Task: estimate the ML-HSE06 result for K3MnH18Ir2 (space group Pnma).
Answer: estimated energy band gap 3.35 eV

Task: estimate the ML-G0W0 with spin-orbit coupling result for rhombohedral Pr3GaO6 (space group No. 148) (remark: 4f levels left out).
Answer: estimated energy band gap 5.86 eV